Estimates, from a fitted model

# ML-estimated bulk modulus [gigapascals]; ML-estimated heat of formation [eV/at.]; ML-estimated melting point [kelvins]; ML-estimated θ_D [K]
YbBi is 56 -0.92 1545 145
LiFeS2 is 45.2 -0.92 1153 294
Zr7P4 is 140 -1.31 2388 357
BaV2S6 is 33.3 -1.19 1298 235
Al4GeO8 is 191 -3.11 2087 810
Ti0.1Zr0.9C0.94 is 220 -1.05 3430 707
Sr2GeS3.8Se0.2 is 40.5 -1.64 1481 261
Ba3Ca2Si2N6 (C2/c) is 87 -1.21 1667 343
Ba9Li2Fe6O5 is 30.2 -1.16 1003 163
Zn0.98Be0.02SiO3 (Pbca, no. 61) is 90 -2.64 1384 525
Ag2CuS2 is 67 -0.16 991 193
Nb0.77Mo0.23 is 190 -0.07 2463 297
Ta2Cu3O8 (P-1, no. 2) is 88 -2.02 1679 350
Ru5C4 is 304 0.11 1926 518
Fe0.525Ni0.525Te is 55 -0.24 1107 219
Yb2Zr2O7 is 182 -3.76 2542 506